Surrogate-model predictions

Compound & Space group & System & Theory & Remark & Result \\
\hline
diamond cubic Si & - & Ge–Mg complex (Ge$_{\mathrm{Si}}$–Mg$_{\mathrm{Si}}$) & ML-predicted HSE06 & shallow levels aren't counted & trap depth E$_{c}$ − E$_{t}$ (2-/-) 0.41 eV \\
cubic BAs & - & F–N complex (F$_{\mathrm{As}}$–N$_{\mathrm{As}}$) & surrogate HSE06 & shallow levels aren't counted & trap level E$_{t}$ − E$_{v}$ (2-/-) 1.55 eV \\
tetragonal ZrO$_{2}$ & - & V$_{\mathrm{Zr}}$-mediated Sr$_{\mathrm{Zr}}$ diffusion, -6 charge state & ML-r²SCAN & - & migration barrier 3.27 eV \\
garnet Y$_{3}$Al$_{5}$O$_{12}$ & - & S$_{\mathrm{i}}$ diffusion, neutral & ML-HSE06 & - & migration barrier 0.93 eV \\
rutile GeO$_{2}$ & - & K–Ta complex (K$_{\mathrm{Ge}}$–Ta$_{\mathrm{Ge}}$) & estimated HSE06 & - & E$_{b}$ (energy released on pairing) for (K$_{\mathrm{Ge}}$–Ta$_{\mathrm{Ge}}$)$^{••}$ formed from K$_{\mathrm{Ge}}^{•}$ + Ta$_{\mathrm{Ge}}^{•}$ 0.2 eV \\
monoclinic HfO$_{2}$ & P2$_{1}$/c & Ni–Ti complex (Ni$_{\mathrm{Hf}}$–Ti$_{\mathrm{Hf}}$) & ML-estimated HSE06 & - & E$_{b}$ (energy released on pairing) for (Ni$_{\mathrm{Hf}}$–Ti$_{\mathrm{Hf}}$)′′′′ formed from Ni$_{\mathrm{Hf}}$′′′ + Ti$_{\mathrm{Hf}}$′ -0.34 eV \\
Cu2O & Pn-3m & Si migration by the interstitial mechanism, cuprite, charge +2 & ML-predicted HSE06 & - & migration barrier 0.83 eV \\
β-Si$_{3}$N$_{4}$ & - & nitrogen divacancy (V$_{\mathrm{N}}$–V$_{\mathrm{N}}$) & ML-HSE06 & shallow levels aren't counted & trap depth E$_{c}$ − E$_{t}$ (3-/2-) 0.43 eV \\
wurtzite BeO & - & Fe–K complex (Fe$_{\mathrm{i}}$–K$_{\mathrm{i}}$) & surrogate HSE06 & - & E$_{b}$ (energy released on pairing) for neutral defects 1.63 eV \\
HfZrO$_{4}$ & Pc & Lu–Ta complex (Lu$_{\mathrm{Hf}}$–Ta$_{\mathrm{Hf}}$), ordered alloy structure & ML-HSE06 & shallow levels aren't counted & trap level E$_{t}$ − E$_{v}$ (5-/4-) 5.55 eV \\
BN & F-43m & C–Na complex (C$_{\mathrm{N}}$–Na$_{\mathrm{i}}$) & surrogate HSE06 & - & E$_{b}$ (energy released on pairing) for Fermi energy at mid-gap 1.1 eV \\
MgO & Fm-3m & F on O's site next to La on Mg's site & surrogate HSE06 & - & E$_{b}$ (energy released on pairing) for (F$_{\mathrm{O}}$–La$_{\mathrm{Mg}}$)$^{••}$ formed from F$_{\mathrm{O}}^{•}$ + La$_{\mathrm{Mg}}^{•}$ -0.48 eV \\
rhombohedral LiTaO$_{3}$ & - & Zr$_{\mathrm{i}}$ diffusion, +4 charge state & ML-estimated r²SCAN & - & migration barrier 3.32 eV \\
zinc-blende AlAs & - & Ta$_{\mathrm{i}}$ diffusion, +1 charge state & surrogate r²SCAN & - & migration barrier 1.74 eV \\
InGaZnO$_{4}$ & P2/m & Ga–S complex (Ga$_{\mathrm{Zn}}$–S$_{\mathrm{O}}$), ordered alloy structure & ML-estimated HSE06 & - & E$_{b}$ (energy released on pairing) for (Ga$_{\mathrm{Zn}}$–S$_{\mathrm{O}}$)$^{•••••}$ formed from Ga$_{\mathrm{Zn}}^{•}$ + S$_{\mathrm{O}}^{••••}$ -1.98 eV \\
alpha-quartz SiO$_{2}$ & P3$_{2}$21 & vacancy on the O sublattice next to vanadium at an interstitial site & estimated HSE06 & shallow levels aren't counted & trap level E$_{t}$ − E$_{v}$ (2+/4+) 1.02 eV \\
3C-SiC & - & Au–Mg complex (Au$_{\mathrm{C}}$–Mg$_{\mathrm{Si}}$) & ML-estimated HSE06 & shallow levels aren't counted & trap level E$_{t}$ − E$_{v}$ (0/+) 0.68 eV \\
zinc-blende CdTe & - & As–I complex (As$_{\mathrm{Te}}$–I$_{\mathrm{Te}}$) & surrogate HSE06 & shallow levels aren't counted & trap level E$_{t}$ − E$_{v}$ (0/2+) 0 eV \\
tetragonal SrTiO$_{3}$ & I4/mcm & C–Y complex (C$_{\mathrm{Sr}}$–Y$_{\mathrm{Ti}}$) & estimated HSE06 & shallow levels aren't counted & trap level E$_{t}$ − E$_{v}$ (-/+) 2.38 eV \\
cubic Y2O3 & Ia-3 & Al on Y's site next to Nb on Y's site & ML-estimated HSE06 & shallow levels aren't counted & trap level E$_{t}$ − E$_{v}$ (-/0) 5.22 eV \\
diamond-cubic Ge & - & V$_{\mathrm{Ge}}$-mediated Cr$_{\mathrm{Ge}}$ diffusion, -1 charge state & ML-estimated HSE06 & - & migration barrier 1.03 eV \\
zinc-blende GaAs & - & As–W complex (As$_{\mathrm{Ga}}$–W$_{\mathrm{Ga}}$) & ML-predicted HSE06 & shallow levels aren't counted & trap level E$_{t}$ − E$_{v}$ (+/2+) 0.51 eV \\
molybdenite (MoS$_{2}$) & P6$_{3}$/mmc & In–Na complex (In$_{\mathrm{Mo}}$–Na$_{\mathrm{Mo}}$) & ML-estimated HSE06 & - & E$_{b}$ (energy released on pairing) for (In$_{\mathrm{Mo}}$–Na$_{\mathrm{Mo}}$)′ formed from In$_{\mathrm{Mo}}$′ + Na$_{\mathrm{Mo}}$′ + h⁺ 0.67 eV \\
monoclinic Ga$_{2}$O$_{3}$ & - & Li–Fe complex (Li$_{\mathrm{Ga}}$–Fe$_{\mathrm{i}}$) & ML-predicted HSE06 & - & E$_{b}$ (energy released on pairing) for (Li$_{\mathrm{Ga}}$–Fe$_{\mathrm{i}}$)$^{×}$ formed from Li$_{\mathrm{Ga}}$′′ + Fe$_{\mathrm{i}}^{••}$ 2.73 eV \\
anatase (TiO$_{2}$) & - & Sr–vacancy complex (Sr$_{\mathrm{Ti}}$–V$_{\mathrm{O}}$) & ML-estimated HSE06 & - & E$_{b}$ (energy released on pairing) for (Sr$_{\mathrm{Ti}}$–V$_{\mathrm{O}}$)$^{×}$ formed from Sr$_{\mathrm{Ti}}$′′ + V$_{\mathrm{O}}^{••}$ 0.69 eV \\
cubic Sc2O3 & Ia-3 & F on O's site next to interstitial Ni & surrogate HSE06 & shallow levels aren't counted & trap level E$_{t}$ − E$_{v}$ (-/+) 4.97 eV \\
rutile SnO$_{2}$ & P4$_{2}$/mnm & As–Ca complex (As$_{\mathrm{O}}$–Ca$_{\mathrm{Sn}}$) & estimated HSE06 & - & E$_{b}$ (energy released on pairing) for (As$_{\mathrm{O}}$–Ca$_{\mathrm{Sn}}$)′ formed from As$_{\mathrm{O}}^{•}$ + Ca$_{\mathrm{Sn}}$′′ 1.42 eV \\
ZnTe & F-43m & Sn migration by the interstitial mechanism, zinc-blende, charge 0 & ML-predicted r²SCAN & - & migration barrier 0.74 eV \\
bixbyite In$_{2}$O$_{3}$ & - & Mo$_{\mathrm{i}}$ diffusion, +6 charge state & ML-predicted HSE06 & - & migration barrier 1.67 eV \\
rhombohedral perovskite LaAlO$_{3}$ & - & Mg–Zn complex (Mg$_{\mathrm{Al}}$–Zn$_{\mathrm{La}}$) & estimated HSE06 & - & E$_{b}$ (energy released on pairing) for Fermi energy at mid-gap 0.15 eV \\
cubic CaF$_{2}$ & - & Te–Te complex (Te$_{\mathrm{F}}$–Te$_{\mathrm{F}}$) & ML-predicted HSE06 & shallow levels aren't counted & trap depth E$_{c}$ − E$_{t}$ (2+/3+) 7.49 eV \\
ordered zinc-blende SiGe & - & Cr$_{\mathrm{i}}$ diffusion, neutral & ML-estimated HSE06 & - & migration barrier 0.83 eV \\